NbIr8Ga2 (No. 12); ML-r2SCAN meta-GGA; reflectivity (550 nm): 63 %
Cu15Ag4Sn (No. 123); ML-r2SCAN meta-GGA; reflectivity (550 nm): 67 %
Pd3Co3Si (R-3m); ML-r2SCAN meta-GGA; reflectivity (550 nm): 59 %
Ga3Pd2Pt (No. 123); ML-r2SCAN meta-GGA; reflectivity (550 nm): 52 %
Y2RhZn (P-6m2); ML-r2SCAN meta-GGA; reflectivity (550 nm): 49 %
Ca2La6ScGa6 (No. 156); ML-r2SCAN meta-GGA; reflectivity (550 nm): 59 %
Mn2Pd6B (No. 123); ML-r2SCAN meta-GGA; reflectivity (550 nm): 62 %
Rh4SbTe3 (P63/mmc); ML-r2SCAN meta-GGA; reflectivity (550 nm): 52 %
CaLaZn2 (P4/mmm); ML-r2SCAN meta-GGA; reflectivity (550 nm): 63 %
VAl5Sc (No. 123); ML-r2SCAN meta-GGA; reflectivity (550 nm): 52 %
Ti6CBi (No. 148); ML-r2SCAN meta-GGA; reflectivity (550 nm): 53 %
Ti8NbV7Si16 (No. 31); ML-r2SCAN meta-GGA; reflectivity (550 nm): 49 %